Compound; Space group; Method; Strongest infrared line [cm-1]
Ca6Cu2TeSe4O5; C2/m; ML-DFT (r2SCAN); 388
rhombohedral Cs5Lu3Cr2Te10; R-3m, rhombohedral; ML-r2SCAN+rVV10 and r2SCAN; 149
Ba2NbN3; C2/c; ML-DFT (r2SCAN); 691
trigonal Ba3MnTi2O9; P-3m1, trigonal; ML-r2SCAN+U and HSE06; 120
Nd4S4Se3; Amm2; ML-DFT (r2SCAN); 191
tetragonal Sr3Mg2Sc2O5Bi2; I4/mmm, tetragonal; ML-DFT (r2SCAN); 359
rhombohedral Ca2NCl; R-3m, rhombohedral; ML-DFT (r2SCAN); 325
rhombohedral CdAlSbSe; R3m, rhombohedral; ML-r2SCAN+rVV10 and r2SCAN; 329
orthorhombic Ca2NdSbO6; Cmc2_1, orthorhombic; ML-DFT (r2SCAN); 359
Na2NiAlF7 weberite; -; ML-r2SCAN+U and HSE06; 585
orthorhombic Ga12SbAs2P9; I222, orthorhombic; ML-r2SCAN+rVV10 and HSE06; 335
monoclinic ZrTeO5; C2/c, monoclinic; ML-DFT (r2SCAN); 609
trigonal WSeO; P-3m1, trigonal; ML-r2SCAN+rVV10 and r2SCAN; 465
Ba2Co2As2O; C2/m; ML-DFT (r2SCAN); 427
CuBP2Se6; R3; ML-r2SCAN+rVV10 and r2SCAN; 538
Sr2OSe; P4/nmm; ML-r2SCAN+rVV10 and r2SCAN; 316
Mg6RuN5; Cmcm; ML-r2SCAN and HSE06; 579
InZrF5; P21/c; ML-DFT (r2SCAN); 432
orthorhombic SrAlF5; Pbcm, orthorhombic; ML-DFT (r2SCAN); 603
NdNbO4; C2/c; ML-DFT (r2SCAN); 623
monoclinic Ra3Ag2Te4; C2/m, monoclinic; ML-r2SCAN+rVV10 and r2SCAN; 92
orthorhombic PbSnO4; Cmmm, orthorhombic; ML-DFT (r2SCAN); 440
orthorhombic Ba3In2N4; Pnna, orthorhombic; ML-DFT (r2SCAN); 300
monoclinic Mg2Hf2AsP3; C2, monoclinic; ML-r2SCAN+rVV10 and r2SCAN; 269